{"compound": "ZnK₂I₂F₂", "space_group": "I4/mmm, No. 139", "method": "ML-r2SCAN+rVV10", "valence-band hole effective mass [m_0]": 1.53}
{"compound": "PdZrTh₂Li₄F₁₈", "space_group": "P4/nbm, No. 125", "method": "ML-DFT-r2SCAN", "valence-band hole effective mass [m_0]": 22.5}
{"compound": "BiZn₂VS₃O₃", "space_group": "P-1, No. 2", "method": "ML-r2SCAN+rVV10", "valence-band hole effective mass [m_0]": 1.68}
{"compound": "Na₈GeO₃N₂", "space_group": "P1, No. 1", "method": "ML-DFT-r2SCAN", "valence-band hole effective mass [m_0]": 12.4}
{"compound": "TlNaS₂", "space_group": "I-42d, No. 122", "method": "ML-r2SCAN+rVV10", "valence-band hole effective mass [m_0]": 1.17}
{"compound": "BiAsSe7", "space_group": "Cm", "method": "ML-r2SCAN+rVV10", "valence-band hole effective mass [m_0]": 0.92}
{"compound": "RhAlZn₃O₆", "space_group": "R3m, No. 160", "method": "ML-DFT-r2SCAN", "valence-band hole effective mass [m_0]": 3.3}
{"compound": "K2AuPSe4", "space_group": "Pbcm", "method": "ML-r2SCAN+rVV10", "valence-band hole effective mass [m_0]": 1.17}
{"compound": "CaAgCoF6", "space_group": "Cc", "method": "ML-r2SCAN+U+rVV10", "valence-band hole effective mass [m_0]": 12.1}
{"compound": "Tl₂SiS₃", "space_group": "P-1, No. 2", "method": "ML-r2SCAN+rVV10", "valence-band hole effective mass [m_0]": 1.06}
{"compound": "MnYLaCaF₁₀", "space_group": "P2₁/m, No. 11", "method": "ML-DFT-r2SCAN", "valence-band hole effective mass [m_0]": 25.6}
{"compound": "Ta2Ti4Be3NbAl7O29", "space_group": "Cm", "method": "ML-DFT-r2SCAN", "valence-band hole effective mass [m_0]": 3.7}
{"compound": "Zn₃Sc₄Fr₂N₆O₂₅", "space_group": "P2₁/c, No. 14", "method": "ML-r2SCAN+rVV10", "valence-band hole effective mass [m_0]": 13.5}
{"compound": "CaZrTiPN5", "space_group": "I4/mcm", "method": "ML-DFT-r2SCAN", "valence-band hole effective mass [m_0]": 0.69}
{"compound": "SrGaUO5", "space_group": "C2/c", "method": "ML-r2SCAN+U", "valence-band hole effective mass [m_0]": 26.1}
{"compound": "InFeS₃", "space_group": "Pnma, No. 62", "method": "ML-r2SCAN+U", "valence-band hole effective mass [m_0]": 1.91}